Approximate values from a learned model (not simulated directly):

ML-r²SCAN+rVV10 predicts that Ni(111) bonded to MgCO₃(101̄4) (remark: this method failed a lab check) has a W_sep of 0.63 J m-2.
ML-r²SCAN+rVV10 gives K8HI4Br3 (R-3m) a ΔHf of -1.59 eV atom⁻¹.
ML-r²SCAN+rVV10 predicts that the (100) surface of (BrOF2)(PF6) (Pna21) (from the bulk band edges) has an E_vac − E_VBM of 9.61 eV.
ML-r2SCAN predicts that the (100) surface of Ca3 Ge2 N9 Sc5 (Pmma) has a workfunction of 3.05 eV.
ML-r2SCAN predicts that the (101) surface of Co1 H1 Pt1 (P4/mmm) has a workfunction of 4.97 eV.
ML-r2SCAN gives La1 Mg1 Si3 (C2/m) a ΔHf of -0.41 eV atom⁻¹.
ML-r2SCAN gives Ba1 Lu2 O4 (Cmcm) a static dielectric constant of 19.4.
ML-HSE06+SOC predicts that the In₀.₅Ga₀.₅As–In₀.₈₁₂₅Al₀.₀₆₂₅Ga₀.₁₂₅As₀.₂₅P₀.₇₅ heterointerface, coherently strained to (001)-oriented InP (remark: this method failed a lab check) has a band offset CBM(second layer) − CBM(first layer) of 0.27 eV.
ML-r2SCAN gives Mn11 Sc3 Si8 Ti3 (P3̄) a mean linear CTE at 300 K of 10.9 ppm/K.
ML-r²SCAN+rVV10 predicts that the GaTe monolayer/Cd(101̄0) interface has an unrelaxed work of separation W_sep of 0.32 J m-2.
ML-r2SCAN gives a-Mg₀.₇₆Zr₀.₂₄OxNy (N/(N+O) = 0.16) (remark: a learned potential made the glass) a static k value of 14.6.
ML-r2SCAN predicts that a neutral Al vacancy in Al4 C4 Ti1 (P3m1) (aluminum chemical potential at its upper limit) has a formation enthalpy of 3.30 eV.
ML-r2SCAN gives Pt2 Rh2 Zr7 (Imm2) a ΔHf of -0.75 eV atom⁻¹.
ML-r2SCAN gives Co₉₂Ta₈ metallic glass (remark: a learned potential made the glass) a mass density (ρ) of 9.98 g/cc.
ML-HSE06, on the structure from r²SCAN+rVV10 predicts that Ce1 S4 Tl5 (C2/m) has a high-frequency dielectric constant of 8.1.
ML-HSE06 gives K1 Te6 Y1 Zr2 (P3̄1m) an estimated electronic band gap of 0.98 eV.
ML-r²SCAN+rVV10 with HSE06 band edges predicts that a Cd vacancy in Cd1 Cs1 Gd1 Te3 (C2) (at the defect's most favorable μ limit) (remark: further charges may be stable) has a formation energy (EF = Eg/2) of 0.41 eV.
ML-HSE06+SOC predicts that the In₀.₉₃₇₅Al₀.₀₆₂₅As₀.₈₇₅Sb₀.₁₂₅–GaAs₀.₁₈₇₅Sb₀.₈₁₂₅ heterointerface, coherently strained to (001)-oriented InAs (remark: this method failed a lab check) has a band offset CBM(second layer) − CBM(first layer) of 0.58 eV.
ML-r²SCAN+rVV10 gives the (001) surface of Ga6 Nb1 Sm1 Zr2 (P4/nbm) a workfunction of 3.21 eV.
ML-r2SCAN predicts that the (101̄2) surface of O6 P2 Sr1 (P6₃/mcm) has an E_vac − E_VBM of 7.26 eV.
ML-r²SCAN+rVV10 gives the (130) surface of Ba3 O13 Rb2 Sc1 Ta3 (Cmcm) an E_vac − E_VBM of 4.28 eV.
ML-r²SCAN+rVV10 predicts that RuAl(111) (Pm3̄m) on top of SnO₂(100) (P4₂/mnm) (remark: this method failed a lab check) has a W_sep of 2.49 J m-2.
ML-r²SCAN with HSE06 band edges predicts that a C vacancy in LiCa₂C₃H (P4/mbm) (at the defect's most favorable μ limit) (remark: further charges may be stable) has a formation energy (EF = Eg/2) of 1.29 eV.
ML-r²SCAN+rVV10 gives a neutral Re vacancy in F2 N1 Re1 Se1 Y1 (Immm) (rhenium chemical potential at its upper limit) a formation enthalpy of 2.98 eV.